formula  symmetry  system  method  remark  result
Pm-3m VRh3(110) on Fm-3m KBr(110), fit 3  -  -  ML-r2SCAN+rVV10 with HSE06 band edges  this method failed a lab check  n-type Schottky barrier height 1.62 eV
TiRh4  C2/m  (11-2) surface  ML-DFT (r2SCAN)  -  workfunction 4.80 eV
monoclinic BiInO3  P2_1/m, no. 11  -  ML-r2SCAN and r2SCAN+rVV10  -  ε∞ 5.18
Si(111) contacted by Mo3S4, with Er segregated at the interface  -  -  ML-r2SCAN with HSE06 band edges  this method failed a lab check; 4f levels left out  n-type Schottky barrier height 0.21 eV
orthorhombic Ca2Mg3Pt3  Cmmm, no. 65  -  ML-DFT (r2SCAN)  -  estimated band gap 0.00 eV
trigonal Li2ZrF6(10-10)/cubic BeS(110) junction  -  -  ML-r2SCAN+rVV10  this method failed a lab check  ideal work of separation (W_sep) 0.40 J m⁻²
rhombohedral Y2(CN2)3  R-3c, no. 167  zirconium incorporated on the yttrium sublattice (ZrY)  ML-hybrid DFT (HSE06)  further charges may be stable  ε(0/+) − Ev 3.94 eV
trigonal Mg6Al5Sn  P-3m1, no. 164  -  ML-DFT (r2SCAN)  -  E_f 0.01 eV atom⁻¹
amorphous SiO2/HfO2 stack with an oxide layer whose cations are 75% ytterbium and 25% technetium  -  -  ML-DFT (r2SCAN)  a learned potential made the glass; this method failed a lab check; the HfO2 is largely crystalline  ΔVth -0.206 V
interface of La0.5Y0.5ScO3 with AgTaO3 on a (001) NdScO3 substrate  -  -  an ML model of a dielectric-dependent hybrid + spin-orbit coupling  this method failed a lab check  VBO (La0.5Y0.5ScO3 − AgTaO3) -0.69 eV
triclinic BaAmAl2O6  P-1, no. 2  -  ML-DFT (r2SCAN)  -  shear elastic modulus 55 GPa
tetragonal TiPd2Cu  P4/mmm, no. 123  (101)-oriented surface  ML-r2SCAN+rVV10  -  workfunction 4.48 eV
orthorhombic Bi2GeO5  Cmc2_1, no. 36  -  ML-DFT (r2SCAN)  without LO-TO splitting  highest-frequency Γ mode without LO–TO splitting 853 cm-1
K2CoCr4O14·2H2O  P-1  -  ML-r2SCAN+U  -  shear elastic modulus 12.3 GPa
monoclinic Zn2NiSb2Pd  C2/m, no. 12  -  ML-DFT (r2SCAN)  -  E_f -0.26 eV atom⁻¹
monoclinic Ca2MgMoO6  P2_1/c, no. 14  -  ML-r2SCAN, quasi-harmonic to first order  -  αV/3 at 300 K (r2SCAN) 9.9 ppm/°C
a-Ga41Sn30Se29  -  -  ML-r2SCAN+rVV10  a learned potential made the glass  Young's modulus (Y) 50.4 GPa
monoclinic Lu2PtSe5  P2_1/c, no. 14  -  ML-DFT (r2SCAN)  without LO-TO splitting  highest-frequency Γ mode without LO–TO splitting 236 cm-1
interface of La0.5Bi0.5InO3 with LaLuO3 on a (001) PbSnO3 substrate  -  -  an ML model of a dielectric-dependent hybrid + spin-orbit coupling  this method failed a lab check  CBO (LaLuO3 − La0.5Bi0.5InO3) 2.31 eV
AlGaAs2(001) contacted by ScCu2Ga  -  -  ML-DFT (r2SCAN)  -  interfacial energy σ 0.11 J m⁻²
alpha-LiBNH5  -  -  ML-r2SCAN+rVV10  -  bulk modulus B 18.3 GPa
Pnma LaGaO3(100) on I4/m Ba2CaWO6(112)  -  -  ML-r2SCAN+rVV10 with HSE06 band edges  -  VBO (LaGaO3 − Ba2CaWO6) 0.11 eV
hexagonal Ti3SiN2  P6_3/mmc, no. 194  (20-21)-oriented surface  ML-DFT (r2SCAN)  -  workfunction 3.47 eV
orthorhombic La3HgSe  Pnma, no. 62  (101)-oriented surface  ML-DFT (r2SCAN)  -  workfunction 2.79 eV